Estimated by a model fitted to DFT

surrogate r2SCAN+rVV10 run on ZnTe(110) with a ZnIn₂Te₄(100) overlayer finished: W_sep = 0.23 J/m2
surrogate r2SCAN+rVV10 run on ZrTe₃(101̄) with an Y₃Ge₄(001) overlayer finished: W_sep = 1.47 J/m2
surrogate r2SCAN+rVV10 run on YSi(111) (CrB structure) covered by Ir(111) (remark: this method has passed no lab check, and failed one on pairs that react) finished: W_sep = 3.98 J/m2
surrogate r2SCAN+rVV10 run on Pm-3m SrHg(110) on I-42d CuInS2(103) (remark: this method failed a lab check: work of separation) finished: W_sep = 1.86 J/m2
surrogate r2SCAN+rVV10 run on Sb₂Se₃(100) with a CuS₂(110) overlayer (remark: this method failed a lab check: work of separation) finished: W_sep = 0.41 J/m2
surrogate r2SCAN+rVV10 run on PrOI(001) with a Co₂MnSi(110) overlayer (remark: this method failed a lab check: work of separation) finished: W_sep = 0.33 J/m2
surrogate r2SCAN+rVV10 run on Pca21 HfO2(110) on Pnma SrGd2O4(001) finished: W_sep = 1.83 J/m2
surrogate r2SCAN+rVV10 run on Ca₂GeO₄(010) with a ScSi(001) overlayer (remark: this method failed a lab check: work of separation) finished: W_sep = 1.44 J/m2
surrogate r2SCAN+rVV10 run on I4/mcm Nb5Ge3(211) on Fm-3m Co(110) finished: W_sep = 4.06 J/m2
surrogate r2SCAN+rVV10 run on Sr-terminated SrHfO₃(010) (orthorhombic perovskite structure) covered by Au(001) (remark: this method failed a lab check: a work of adhesion's change between two substrates) finished: W_sep = 0.91 J/m2
surrogate r2SCAN+rVV10 run on Fm-3m LaN(100) on P-4m2 AlInP2(112) [zincblende (110)] finished: W_sep = 0.72 J/m2
surrogate r2SCAN+rVV10 run on Ag(001) on Ni2B(101) (CuAl2 structure) (remark: this method has passed no lab check, and failed one on pairs that react) finished: W_sep = 2.69 J/m2
surrogate r2SCAN+rVV10 run on P63/mmc MnSb(10-10) on Pm-3n Nb3Ge(110) finished: W_sep = 2.88 J/m2
surrogate r2SCAN+rVV10 run on HfSi₂(010) with a TaN(101̄0) (P6̄m2) overlayer finished: W_sep = 2.9 J/m2
surrogate r2SCAN+rVV10 run on Cmcm SrSn(111) on Fd-3m La2Zr2O7(110) (remark: this method failed a lab check: work of separation) finished: W_sep = 0.81 J/m2
surrogate r2SCAN+rVV10 run on Na(110) on TiC(001) (rock salt structure) (remark: this method has passed no lab check, and failed one on pairs that react) finished: W_sep = 0.93 J/m2
surrogate r2SCAN+rVV10 run on Pm-3m LaPb3(100) on Fm-3m KI(110) (remark: this method failed a lab check: work of separation) finished: W_sep = 0.36 J/m2
surrogate r2SCAN+rVV10 run on Si₃N₄(0001) (β-silicon nitride structure) covered by CoAl(110) (remark: this method failed its lab check) finished: W_sep = 2.27 J/m2
surrogate r2SCAN+rVV10 run on Zr₃Al₃C₅(0001) with a TiH₂(101) overlayer finished: W_sep = 1.93 J/m2
surrogate r2SCAN+rVV10 run on Co₂FeGa(100) with an Ac(100) overlayer finished: W_sep = 2.95 J/m2
surrogate r2SCAN+rVV10 run on BaWO₄(001) (scheelite structure) covered by CuAu(101) (remark: this method failed a lab check: a work of adhesion's change between two substrates) finished: W_sep = 0.61 J/m2
surrogate r2SCAN+rVV10 run on BaCu₂O₂(100) with an AuSn₄(001) overlayer (remark: this method failed a lab check: work of separation) finished: W_sep = 0.82 J/m2
surrogate r2SCAN+rVV10 run on Tc(0001) with a Pt₃Ge(211) overlayer finished: W_sep = 4.39 J/m2
surrogate r2SCAN+rVV10 run on Cu₃TaTe₄(100) with a cubic CdSe(100) overlayer finished: W_sep = 0.7 J/m2
surrogate r2SCAN+rVV10 run on WSe₂(0001) with a BiOCl(001) overlayer finished: W_sep = 0.27 J/m2
surrogate r2SCAN+rVV10 run on AgGaTe₂(110) with a RbTmS₂(101̄4) overlayer finished: W_sep = 0.51 J/m2
surrogate r2SCAN+rVV10 run on P4/nmm CuMnAs(100) on Cmcm Zr3AlN(010) finished: W_sep = 3.17 J/m2
surrogate r2SCAN+rVV10 run on Cu(111) with a Pd₃B(010) overlayer finished: W_sep = 2.8 J/m2
surrogate r2SCAN+rVV10 run on hexagonal CdS(101̄0) with a ZrC(100) overlayer (remark: this method failed a lab check: work of separation) finished: W_sep = 0.9 J/m2
surrogate r2SCAN+rVV10 run on Im-3m K(111) on Fm-3m Rh(100) finished: W_sep = 1.46 J/m2
surrogate r2SCAN+rVV10 run on P4/mbm Hf3Si2(111) on Pnnm CuSe2(001) finished: W_sep = 3.76 J/m2
surrogate r2SCAN+rVV10 run on VNi₃(101) with a MoSi₂(101) overlayer finished: W_sep = 4.67 J/m2